Surrogate-model predictions for materials that may not exist

With ML-r2SCAN, we obtain for Ni-P-Co-Ge metallic glass (19 at.% P, 9 at.% Co and 5 at.% Ge, balance Ni) (remark: a learned potential made the glass) a ΔE_form of -0.26 eV/atom. With ML-r2SCAN, we obtain for Co-B-Sc metallic glass (23 at.% B and 9 at.% Sc, balance Co) (remark: a learned potential made the glass) a ΔE_form of -0.07 eV/atom. Calculations on Mo-Si-Ta metallic glass (37 at.% Si and 12 at.% Ta, balance Mo) with ML-r2SCAN (remark: a learned potential made the glass) yield a ΔE_form of -0.14 eV/atom. Calculations on Co-Si-B metallic glass (21 at.% Si and 16 at.% B, balance Co) with ML-r2SCAN (remark: a learned potential made the glass) yield a ΔE_form of -0.11 eV/atom.